Machine-learning estimates, not calculations

compound, symmetry, system, functional, result
wurtzite GaN, -, Nb at a site normally held by Ga in the first coordination shell of C occupying one N site, ML-estimated HSE06, reaction energy gain for C_N(-1) + Nb_Ga(+2) → C_N–Nb_Ga(+1) 1.5 eV
4H-SiC, P63mc, Fe_i defect immediately neighbouring In substituting for C, estimated HSE06, binding energy for E_F pinned at the conduction band's bottom 0.37 eV
quartz (SiO2), P3221, nearest-neighbor pair of a hydrogen interstitial and tellurium in place of one oxygen atom, estimated HSE06, binding energy of the +1 complex 0.86 eV
α-Al2O3, -, complex of substitutional sulfur on the oxygen sublattice and zinc substituting for aluminum, ML-predicted HSE06, binding energy (positive if they attract) (Fermi level at mid-gap) 0.35 eV